Approximate values: calculated results with some random noise added.

Within approximate r²SCAN+rVV10 with HSE06 band edges, the conduction band lineup (Sb₂Te₂Se measured from GaGeTe) for R-3m Sb2Te2Se(0001) on R-3m GaGeTe(0001) comes to about -0.78 eV.
The approximate r²SCAN+rVV10 with HSE06 band edges result for the conduction band lineup (MoS₂ measured from AgAlSe₂) of P63/mmc MoS2(0001) on I-42d AgAlSe2(103) is about 0.0 eV.
Next is F-43m ZnS(110) on I41/amd HfSiO4(101), where approximate r²SCAN+rVV10 with HSE06 band edges puts the conduction band lineup (ZnS measured from HfSiO₄) at -1.66 eV.
This section concerns lutetium oxide (100) on a calcium oxide (100) substrate, whose conduction band lineup (Lu₂O₃ measured from CaO) in approximate r²SCAN+rVV10 with HSE06 band edges is 0.58 eV.
Turning to monoclinic bismuth vanadate (010) on a ferroelectric orthorhombic hafnium oxide (100) substrate, the approximate r²SCAN+rVV10 with HSE06 band edges conduction band lineup (BiVO₄ measured from HfO₂) amounts to -2.72 eV.
System: Cu₂CdGeTe₄(001) on a hafnium trisulfide (001) substrate; functional: approximate r²SCAN+rVV10 with HSE06 band edges; conduction band lineup (Cu₂CdGeTe₄ measured from HfS₃): about 0.18 eV.
Approximate r²SCAN+rVV10 with HSE06 band edges predicts the conduction band lineup (GaN measured from RuSi) for hexagonal gallium nitride (10-10) on a ruthenium monosilicide (100) substrate to be about 0.53 eV.
For reference, the approximate r²SCAN+rVV10 with HSE06 band edges conduction band lineup (ScNbO₄ measured from GeTe) for P2/c ScNbO4(110) on R3m GeTe(11-20) is about 0.11 eV.
Modelling ruthenium diselenide (100) on a silicon carbide (100) (F-43m) substrate with approximate r²SCAN+rVV10 with HSE06 band edges, one finds that the conduction band lineup (RuSe₂ measured from SiC) is -0.17 eV.
For indium arsenide (110) on a gold(III) oxide (010) substrate, we find the approximate r²SCAN+rVV10 with HSE06 band edges conduction band lineup (InAs measured from Au₂O₃) to be -1.4 eV.
In the case of aluminum fluoride (01-12) on a dicalcium stannide (100) substrate, the conduction band lineup (AlF₃ measured from Ca₂Sn) from approximate r²SCAN+rVV10 with HSE06 band edges is about 0.01 eV.
For reference, the approximate r²SCAN+rVV10 with HSE06 band edges conduction band lineup (BaGeF₆ measured from AlAs) for barium hexafluorogermanate (11-20) on an aluminum arsenide (110) substrate is 0.92 eV.
Approximate r²SCAN+rVV10 with HSE06 band edges conduction band lineup (CdZnTe₂ measured from SnSe) for CdZnTe₂(100) [zincblende (110)] on a tin selenide (100) (Pnma) substrate: 0.19 eV.
